Properties predicted by machine learning for possibly hypothetical materials:

Formula	Space group	Method	Δn at 589 nm
Cu6Fe2ZrS8	P-4m2	ML-r2SCAN shifted to the HSE06 gap	0.248
Cs2GeS3	P2_1/c	ML-r2SCAN shifted to the HSE06 gap	0.088